Calculated results with some random noise added

## antiferrodistortive SrTiO3, Nb_Ti-Sc_Ti complex
approximate HSE06 results
remark: sensitive to the host's soft mode; the perfect host can distort, which the reference lacks
charge-neutral pair binding energy: 3.36 eV

## low quartz (SiO2), F-on-O substitution directly beside Ge at a site normally held by Si
approximate HSE06 results
binding energy of the pair in charge state +1: 0.45 eV

## zinc-blende GaAs, nearest-neighbor pair of an As vacancy and In in place of one Ga atom
approximate HSE06 results
remark: v_As can rearrange into a lower defect
E_B (neutral): 0.5 eV

## wurtzite GaN, Zn at a Ga site next to a F atom at an interstitial site
approximate HSE06 results
remark: Zn_Ga–F_i can rearrange into a lower defect
position of the 0/-1 level above the VBM: 1.37 eV